Surrogate-model predictions

According to ML-r2SCAN+rVV10, cubic Mo3Ge (100) covered by fcc Pt (110) has a work of separation of 5.5 J/m2.

According to ML-r2SCAN+rVV10, Im-3m Na(100) on Fm-3m GeTe(111) (remark: this method failed a lab check: work of separation) has a work of separation of 0.9 J/m2.

According to ML-r2SCAN+rVV10, orthorhombic BiTi8O7 (010) covered by AlB2-type YbSi2 (10-11) has a work of separation of 1.5 J/m2.

According to ML-r2SCAN+rVV10, P63mc GaN(10-10) on P2/c ScNbO4(010) has a work of separation of 1.8 J/m2.